Predictions of a model fitted to DFT (not simulated directly):

Crystal & Space group & Case & Method & Result \\
\hline
NiPd(PmO3)2 & Imm2 & - & ML-r2SCAN+U & conduction-band effective mass 1.14 m₀ \\
lithium dihydrogen phosphite (LiH2PO3) & Pna2_1 & (110)-oriented surface, from the bulk band edges & ML-r2SCAN & E_vac − E_VBM 7.70 eV \\